Predictions of a model fitted to DFT for real and hypothetical materials

When amorphous Ge37As5Te58 is calculated with an ML model of a learned potential, the density is 5.3 g/cc.
We ran an ML model of a learned potential on GeTeSe glass (atomic ratio Ge:Te:Se = 12:46:42) and found that its density is 4.9 g/cc.
When SiAsSeS glass (atomic ratio Si:As:Se:S = 10:46:23:21) is calculated with an ML model of a learned potential, the density is 3.5 g/cc.
We ran an ML model of a learned potential on amorphous Sb8Si9Se62S21 and found that its density is 3.6 g/cc.
We ran an ML model of a learned potential on amorphous Si52Y34Ta14 oxynitride with 6% N and found that its density is 4.2 g/cc.
When AlSbTeSe glass (atomic ratio Al:Sb:Te:Se = 13:5:51:31) is calculated with an ML model of a learned potential, the density is 5.1 g/cc.
We ran an ML model of a learned potential on Si20.5Y15.4O64.1 glass and found that its density is 3.6 g/cc.
We ran an ML model of a learned potential on amorphous Mg61Si21Al18 oxide and found that its density is 2.8 g/cc.
We ran an ML model of a learned potential on amorphous Si67Mg30Ta3 oxynitride with 11% N and found that its density is 2.7 g/cc.
We ran an ML model of a learned potential on Si–La–O–N glass (27.2 at.% Si, 8.6 at.% La, 58.5 at.% O and 5.8 at.% N) and found that its density is 3.4 g/cc.
We ran an ML model of a learned potential on SiAsSbTeSe glass (atomic ratio Si:As:Sb:Te:Se = 21:15:17:42:5) and found that its density is 4.8 g/cc.
We ran an ML model of a learned potential on La–Si–O–N glass (23 at.% La, 18.1 at.% Si, 35.3 at.% O and 23.6 at.% N) and found that its density is 5.1 g/cc.